B2Eu2Na2O10Te (space group P21/c), Na vacancy hopping, ion charge: 1, path: the easiest by ML-HSE06 on a learned potential's paths → diffusion barrier 0.59 eV
Zr9V4S (zirconium vanadium sulfide) (space group P4/mmm), S diffusing interstitially, path: the easiest by ML-r2SCAN on a learned potential's paths → diffusion barrier 1.62 eV
Ba4Zr3HfO12 (space group I4mm), O migration by the vacancy mechanism, charge: -2, path: the easiest by ML-HSE06 on a learned potential's paths → diffusion barrier 0.72 eV
beryllium monoxide (BeO) (space group P63mc), Be vacancy hopping, ion charge: 2, path: the easiest by ML-r2SCAN on a learned potential's paths → diffusion barrier 1.50 eV
Fe3O6S5 (space group Cmc21), Fe vacancy hopping, ion charge: 1, path: the easiest by ML-HSE06 on a learned potential's paths → diffusion barrier 0.98 eV
DyCoGa5 (space group P4/mmm), Co migration by the interstitial mechanism, path: the easiest by ML-r2SCAN on a learned potential's paths → diffusion barrier 1.00 eV
Mg31WC48 (magnesium tungsten carbide) (space group Cm), C vacancy hopping, path: the easiest by ML-r2SCAN on a learned potential's paths → diffusion barrier 1.91 eV
GeHfO2S2 (space group P21/c), O vacancy hopping, ion charge: -2, path: the easiest by ML-r2SCAN on a learned potential's paths → diffusion barrier 1.00 eV
Ni-Pt compound NiPt (space group P4/mmm), Ni diffusing interstitially, path: the easiest by ML-r2SCAN on a learned potential's paths → diffusion barrier 0.23 eV
Be3MoN4 (beryllium molybdenum nitride) (space group Pmn21), Be vacancy hopping, ion charge: 2, path: the easiest by ML-r2SCAN on a learned potential's paths → diffusion barrier 1.63 eV
Co3Cr2Cu3Nb4O14 (space group I4/mmm), O vacancy hopping, path: the easiest by ML-r2SCAN on a learned potential's paths → diffusion barrier 0.87 eV
Be4ZnP10 (beryllium zinc phosphide) (space group P41212), Be vacancy hopping, ion charge: 3, path: the easiest by ML-r2SCAN on a learned potential's paths → diffusion barrier 2.06 eV
AgMg2AlSe4 (silver magnesium aluminum selenide) (space group I-42m), Ag diffusing interstitially, ion charge: 1, path: the easiest by ML-HSE06 on a learned potential's paths → diffusion barrier 0.19 eV
RuSi3 (space group I4/mmm), Si migration by the vacancy mechanism, path: the easiest by ML-r2SCAN on a learned potential's paths → diffusion barrier 0.55 eV
MnTi2O6 (manganese titanium oxide) (space group Fddd), Mn vacancy hopping, ion charge: 1, path: the easiest by ML-HSE06 on a learned potential's paths → diffusion barrier 2.29 eV
La2N8Ra3Sc2Sr3 (space group P21/m), Sr vacancy hopping, ion charge: 2, path: the easiest by ML-r2SCAN on a learned potential's paths → diffusion barrier 1.39 eV
Lu6Ti4O17 (lutetium titanium oxide) (space group P2/c), Lu vacancy hopping, ion charge: 3, path: the easiest by ML-HSE06 on a learned potential's paths → diffusion barrier 2.00 eV
NPS4Sc6 (space group P-4m2), S diffusing interstitially, path: the easiest by ML-r2SCAN on a learned potential's paths → diffusion barrier 0.86 eV
Na2O7Si2Zr (space group P-1), Na vacancy hopping, ion charge: 3, path: the easiest by ML-HSE06 on a learned potential's paths → diffusion barrier 0.78 eV
MgTa2O5 (magnesium tantalum oxide) (space group Cmcm), Mg vacancy hopping, ion charge: 2, path: the easiest by ML-HSE06 on a learned potential's paths → diffusion barrier 1.26 eV
Zn2MnPa2O8 (space group C2/c), Zn migration by the interstitial mechanism, charge: 2, path: the easiest by ML-HSE06 on a learned potential's paths → diffusion barrier 0.63 eV
Gd2Sn4Bi4Ru2Se21 (space group Fd-3m), Gd migration by the vacancy mechanism, charge: 3, path: the easiest by ML-r2SCAN on a learned potential's paths → diffusion barrier 2.02 eV
C14H14AgCl5O3 (space group P2/c), Ag migration by the vacancy mechanism, charge: 1, path: the easiest by ML-r2SCAN+rVV10 on a learned potential's paths → diffusion barrier 1.03 eV
dialuminum trisulfide (Al2S3) (space group Fddd), Al vacancy hopping, ion charge: 3, path: the easiest by ML-HSE06 on a learned potential's paths → diffusion barrier 0.95 eV